Na₃GaTe₂I₂ (No. 41) by ML-DFT-r2SCAN -> hydrostatic bulk modulus 17 GPa
yttrium hafnium nitride Y₅Hf₃N₈ (No. 166) by ML-r2SCAN+rVV10 -> rms Fermi velocity 9.4 ×10⁵ m/s
PdRh₆Cu₅ intermetallic (No. 71) by ML-DFT-r2SCAN -> states at the Fermi level 1.13 per eV per atom
sodium gallium antimonide Na₃GaSb₂ (No. 72) by ML-r2SCAN+rVV10 shifted to the HSE06 gap -> onset of direct absorption at 10 per μm 1.78 eV
interface of Ga₀.₈₁₂₅Al₀.₁₈₇₅N with Al₀.₇₅In₀.₂₅N on ZnO(0001) by ML-HSE06 + spin-orbit coupling -> predicted first layer's gap 3.31 eV
C₂H₈N₄O₄S₂ (No. 2) by ML-r2SCAN+rVV10 shifted to the HSE06 gap -> refractive index at long wavelengths 1.75
silver indium hafnium oxide Ag₃InHfO₅ (No. 157) by ML-DFT-r2SCAN -> electron mass (along c) 0.43 m_e
MgCu₆Al₆ intermetallic (No. 71) by ML-DFT-r2SCAN -> elastic constant (C66) 56.1 GPa